Lab notebook, p. 12: K3AgCr2O8, ML-estimated elastic constant c11 = 58 gigapascals